## β-Al0.25In0.5Ga1.25O3/β-AlGaO3 on β-Al0.5In0.25Ga1.25O3(010)
an ML model of a dielectric-dependent hybrid with spin–orbit coupling results
remark: this method failed a lab check
valence band lineup (β-Al₀.₂₅In₀.₅Ga₁.₂₅O₃ measured from β-AlGaO₃): 0.14 eV

## CaZrO₃–KTaO₃ heterointerface, coherently strained to (001)-oriented Ba₀.₅Pb₀.₅TiO₃
an ML model of a dielectric-dependent hybrid with spin–orbit coupling results
remark: this method failed a lab check
valence band lineup (CaZrO₃ measured from KTaO₃): -0.21 eV

## β-Ga₂O₃–β-Ga₀.₇₅Al₁.₂₅O₃ heterointerface, coherently strained to (001)-oriented β-Ga₂O₃
an ML model of a dielectric-dependent hybrid with spin–orbit coupling results
remark: this method failed a lab check
valence band lineup (β-Ga₂O₃ measured from β-Al₁.₂₅Ga₀.₇₅O₃): 0.19 eV

## LaGaO3/La0.5Y0.5LuO3 on BaTi0.25Ge0.75O3(001)
an ML model of a dielectric-dependent hybrid with spin–orbit coupling results
remark: this method failed a lab check
valence band lineup (LaGaO₃ measured from La₀.₅Y₀.₅LuO₃): -0.53 eV

## AgNbO₃–SrZrO₃ heterointerface, coherently strained to (001)-oriented SrHfO₃
an ML model of a dielectric-dependent hybrid with spin–orbit coupling results
remark: this method failed a lab check
valence band lineup (AgNbO₃ measured from SrZrO₃): 1.27 eV

## BaSnO₃–LaScO₃ heterointerface, coherently strained to (001)-oriented NdScO₃
an ML model of a dielectric-dependent hybrid with spin–orbit coupling results
remark: this method failed a lab check
valence band lineup (BaSnO₃ measured from LaScO₃): -0.67 eV

## NaSbO3/CaSnO3 on PbSn0.75Ti0.25O3(001)
an ML model of a dielectric-dependent hybrid with spin–orbit coupling results
remark: this method failed a lab check
valence band lineup (NaSbO₃ measured from CaSnO₃): 0.16 eV

## β-Al₁.₂₅In₀.₅Ga₀.₂₅O₃–β-Ga₂O₃ heterointerface, coherently strained to (010)-oriented β-Al₁.₂₅In₀.₂₅Ga₀.₅O₃
an ML model of a dielectric-dependent hybrid with spin–orbit coupling results
remark: this method failed a lab check
valence band lineup (β-Al₁.₂₅In₀.₅Ga₀.₂₅O₃ measured from β-Ga₂O₃): -0.10 eV

## BaTi₀.₇₅Sn₀.₂₅O₃–PbTiO₃ heterointerface, coherently strained to (001)-oriented PbHfO₃
an ML model of a dielectric-dependent hybrid with spin–orbit coupling results
remark: this method failed a lab check
valence band lineup (BaSn₀.₂₅Ti₀.₇₅O₃ measured from PbTiO₃): -0.94 eV

## KTa0.75Nb0.25O3/YAl0.25In0.75O3 on LSAT(001)
an ML model of a dielectric-dependent hybrid with spin–orbit coupling results
remark: this method failed a lab check
valence band lineup (KTa₀.₇₅Nb₀.₂₅O₃ measured from YAl₀.₂₅In₀.₇₅O₃): -0.24 eV

## β-Al0.25In0.25Ga1.5O3/β-Al1.5In0.25Ga0.25O3 on β-Al0.5Ga1.5O3(001)
an ML model of a dielectric-dependent hybrid with spin–orbit coupling results
remark: this method failed a lab check
valence band lineup (β-Al₀.₂₅In₀.₂₅Ga₁.₅O₃ measured from β-Al₁.₅In₀.₂₅Ga₀.₂₅O₃): 0.32 eV

## β-AlGaO₃–β-In₀.₅Al₀.₅GaO₃ heterointerface, coherently strained to (001)-oriented β-Al₀.₅In₀.₂₅Ga₁.₂₅O₃
an ML model of a dielectric-dependent hybrid with spin–orbit coupling results
remark: this method failed a lab check
valence band lineup (β-AlGaO₃ measured from β-Al₀.₅In₀.₅GaO₃): -0.32 eV

## LaScO₃–La₀.₅Y₀.₅Al₀.₅Lu₀.₅O₃ heterointerface, coherently strained to (001)-oriented Ba₀.₅Pb₀.₅TiO₃
an ML model of a dielectric-dependent hybrid with spin–orbit coupling results
remark: this method failed a lab check
valence band lineup (LaScO₃ measured from La₀.₅Y₀.₅Al₀.₅Lu₀.₅O₃): -0.15 eV

## β-AlGaO3/β-Lu1.25In0.25Ga0.5O3 on β-Ga2S3(−201)
an ML model of a dielectric-dependent hybrid with spin–orbit coupling results
remark: this method failed a lab check
valence band lineup (β-AlGaO₃ measured from β-Lu₁.₂₅In₀.₂₅Ga₀.₅O₃): -0.80 eV

## BiGaO₃–SrTi₀.₅Hf₀.₅O₃ heterointerface, coherently strained to (001)-oriented La₀.₅Y₀.₅ScO₃
an ML model of a dielectric-dependent hybrid with spin–orbit coupling results
remark: this method failed a lab check
valence band lineup (BiGaO₃ measured from SrHf₀.₅Ti₀.₅O₃): 1.03 eV

## PbSnO₃–SrTiO₃ heterointerface, coherently strained to (001)-oriented Sr₀.₅Ca₀.₅Zr₀.₂₅Ti₀.₇₅O₃
an ML model of a dielectric-dependent hybrid with spin–orbit coupling results
remark: this method failed a lab check
valence band lineup (PbSnO₃ measured from SrTiO₃): 0.33 eV

## NaNbO₃–Ca₀.₅Pb₀.₅Sn₀.₅Ti₀.₅O₃ heterointerface, coherently strained to (001)-oriented BaTiO₃
an ML model of a dielectric-dependent hybrid with spin–orbit coupling results
remark: this method failed a lab check
valence band lineup (NaNbO₃ measured from Ca₀.₅Pb₀.₅Sn₀.₅Ti₀.₅O₃): -0.94 eV

## β-AlGaO₃–β-Ga₁.₇₅Sc₀.₂₅O₃ heterointerface, coherently strained to (010)-oriented β-Al₀.₂₅Ga₁.₇₅O₃
an ML model of a dielectric-dependent hybrid with spin–orbit coupling results
remark: this method failed a lab check
valence band lineup (β-AlGaO₃ measured from β-Sc₀.₂₅Ga₁.₇₅O₃): -0.01 eV

## Ba₀.₅Ca₀.₅Zr₀.₅Hf₀.₅O₃–BaSnO₃ heterointerface, coherently strained to (001)-oriented BaHf₀.₂₅Sn₀.₇₅O₃
an ML model of a dielectric-dependent hybrid with spin–orbit coupling results
remark: this method failed a lab check
valence band lineup (Ba₀.₅Ca₀.₅Zr₀.₅Hf₀.₅O₃ measured from BaSnO₃): 0.03 eV

## PbTiO₃–PbGe₀.₇₅Hf₀.₂₅O₃ heterointerface, coherently strained to (001)-oriented SrSnO₃
an ML model of a dielectric-dependent hybrid with spin–orbit coupling results
remark: this method failed a lab check
valence band lineup (PbTiO₃ measured from PbHf₀.₂₅Ge₀.₇₅O₃): 0.31 eV

## Pb₀.₅Ca₀.₅SnO₃–LaLu₀.₂₅Sc₀.₇₅O₃ heterointerface, coherently strained to (001)-oriented Sr₀.₅Pb₀.₅Hf₀.₂₅Sn₀.₇₅O₃
an ML model of a dielectric-dependent hybrid with spin–orbit coupling results
remark: this method failed a lab check
valence band lineup (Ca₀.₅Pb₀.₅SnO₃ measured from LaSc₀.₇₅Lu₀.₂₅O₃): 0.40 eV

## β-In₀.₅Al₀.₅GaO₃–β-Al₀.₅In₀.₂₅Ga₁.₂₅O₃ heterointerface, coherently strained to (001)-oriented β-Al₁.₂₅In₀.₂₅Ga₀.₅O₃
an ML model of a dielectric-dependent hybrid with spin–orbit coupling results
remark: this method failed a lab check
valence band lineup (β-Al₀.₅In₀.₅GaO₃ measured from β-Al₀.₅In₀.₂₅Ga₁.₂₅O₃): 0.18 eV

## BaTiO₃–Bi₀.₅Y₀.₅ScO₃ heterointerface, coherently strained to (001)-oriented LaScO₃
an ML model of a dielectric-dependent hybrid with spin–orbit coupling results
remark: this method failed a lab check
valence band lineup (BaTiO₃ measured from Y₀.₅Bi₀.₅ScO₃): -0.53 eV

## AgNbO₃–SrTiO₃ heterointerface, coherently strained to (001)-oriented La₀.₅Y₀.₅ScO₃
an ML model of a dielectric-dependent hybrid with spin–orbit coupling results
remark: this method failed a lab check
valence band lineup (AgNbO₃ measured from SrTiO₃): 0.48 eV

## Pb₀.₅Ba₀.₅SnO₃–PbTi₀.₅Zr₀.₅O₃ heterointerface, coherently strained to (001)-oriented NdGaO₃
an ML model of a dielectric-dependent hybrid with spin–orbit coupling results
remark: this method failed a lab check
valence band lineup (Ba₀.₅Pb₀.₅SnO₃ measured from PbZr₀.₅Ti₀.₅O₃): -0.84 eV

## β-Ga₀.₇₅Al₁.₂₅O₃–β-Ga₂O₃ heterointerface, coherently strained to (010)-oriented β-Al₀.₂₅Ga₁.₇₅O₃
an ML model of a dielectric-dependent hybrid with spin–orbit coupling results
remark: this method failed a lab check
valence band lineup (β-Al₁.₂₅Ga₀.₇₅O₃ measured from β-Ga₂O₃): -0.06 eV

## BaHf0.5Sn0.5O3/SrSnO3 on LaScO3(001)
an ML model of a dielectric-dependent hybrid with spin–orbit coupling results
remark: this method failed a lab check
valence band lineup (BaHf₀.₅Sn₀.₅O₃ measured from SrSnO₃): 0.10 eV

## NaTaO₃–Ag₀.₅K₀.₅TaO₃ heterointerface, coherently strained to (001)-oriented YInO₃
an ML model of a dielectric-dependent hybrid with spin–orbit coupling results
remark: this method failed a lab check
valence band lineup (NaTaO₃ measured from K₀.₅Ag₀.₅TaO₃): -0.30 eV

## SrSnO3/BaZr0.5Ge0.5O3 on Ba0.5Pb0.5SnO3(001)
an ML model of a dielectric-dependent hybrid with spin–orbit coupling results
remark: this method failed a lab check
valence band lineup (SrSnO₃ measured from BaZr₀.₅Ge₀.₅O₃): -0.40 eV

## β-Al₀.₅In₀.₂₅Ga₁.₂₅O₃–β-Al₁.₂₅In₀.₂₅Ga₀.₅O₃ heterointerface, coherently strained to (2̄01)-oriented β-InGaO₃
an ML model of a dielectric-dependent hybrid with spin–orbit coupling results
remark: this method failed a lab check
valence band lineup (β-Al₀.₅In₀.₂₅Ga₁.₂₅O₃ measured from β-Al₁.₂₅In₀.₂₅Ga₀.₅O₃): 0.30 eV

## LaScO₃–AgNbO₃ heterointerface, coherently strained to (001)-oriented Ba₀.₅Pb₀.₅TiO₃
an ML model of a dielectric-dependent hybrid with spin–orbit coupling results
remark: this method failed a lab check
valence band lineup (LaScO₃ measured from AgNbO₃): -0.81 eV

## KNbO₃–LaSc₀.₇₅Al₀.₂₅O₃ heterointerface, coherently strained to (001)-oriented BaTi₀.₂₅Ge₀.₇₅O₃
an ML model of a dielectric-dependent hybrid with spin–orbit coupling results
remark: this method failed a lab check
valence band lineup (KNbO₃ measured from LaAl₀.₂₅Sc₀.₇₅O₃): 0.00 eV